Estimates, from a fitted model

For each compound: ML-estimated lattice constant a [Å]; ML-estimated Debye temperature Θ_D [K]
EuIn2Sn2 (I4/mmm, no. 139) | 4.687 170
Si6Co3K (R-3m, no. 166) | 6.86 522
NbGeRu2 (Fm-3m, no. 225) | 6.112 399
TiO0.08Er1.92 (P63/mmc, no. 194) | 5.808 215
P213 K3AlAs3O9N | 8.55 324
LiFeSbO4 (P4322, no. 95) | 7.19 495
Ho3NC (Pm-3m, no. 221) | 4.273 364
P4/nmm EuMnSn | 4.612 219
NaCaNi2Cl7 (Fd-3m, no. 227) | 8.92 234
Ba0.71Eu0.29TiO3 (I4/mcm, no. 140) | 4.802 456
P4/nmm KZnBi | 4.696 166
ZrAu3 (Pm-3m, no. 221) | 4.129 222
SrSbO2Br (P4/nmm, no. 129) | 4.953 228
TmZrGe (P4/nmm, no. 129) | 4.055 291
NbGaPt2 (Fm-3m, no. 225) | 6.307 172
Rb3Sc2Cl9 (R-3c, no. 167) | 8.36 214